Learned estimates of DFT results for real and hypothetical materials (not first-principles results):

1. AlBaGaS4 (space group No. 125), Al(Ga) defect, in the growth that favours it most: ML-r2SCAN with HSE06 band edges (remark: further charges may be stable) formation energy ΔE_f with the Fermi level at the center of the bandgap -0.10 eV
2. As2Bi4Te3 (space group No. 164), In(Bi) defect: an ML model of the study of a defect (r2SCAN+rVV10, against HSE06's band edges) (remark: further charges may be stable) E_f(defect) at E_F = (E_V + E_C)/2 for the most favorable chemical potentials 0.35 eV
3. Cu2HgSe2SiTe2 (space group No. 5), Cl(i) defect: an ML model of the study of a defect (r2SCAN+rVV10, against HSE06's band edges) (remark: further charges may be stable) E_f(defect) at E_F = (E_V + E_C)/2 for the most favorable chemical potentials 2.42 eV
4. BaGe2 (space group No. 62), In(Ge) defect: an ML model of the study of a defect (r2SCAN, against HSE06's band edges) (remark: further charges may be stable) E_f(defect) at E_F = (E_V + E_C)/2 for the most favorable chemical potentials 0.73 eV
5. Ba2CaO6W (space group No. 87), F(O) defect, in the growth that favours it most: ML-r2SCAN with HSE06 band edges (remark: further charges may be stable) formation energy ΔE_f with the Fermi level at the center of the bandgap -0.77 eV
6. PNF2 (space group Cmc21), interstitial H, in the growth that favours it most: ML-r2SCAN+rVV10 with HSE06 band edges (remark: further charges may be stable) formation energy ΔE_f with the Fermi level at the center of the bandgap 2.19 eV
7. GeC (space group P3m1), C on Ge's site, in the growth that favours it most: ML-r2SCAN with HSE06 band edges (remark: further charges may be stable) formation energy ΔE_f with the Fermi level at the center of the bandgap 3.05 eV
8. Ba2GeSe2Te2 (space group No. 11), K(Ba) defect, in the growth that favours it most: ML-r2SCAN+rVV10 with HSE06 band edges (remark: further charges may be stable) formation energy ΔE_f with the Fermi level at the center of the bandgap -0.05 eV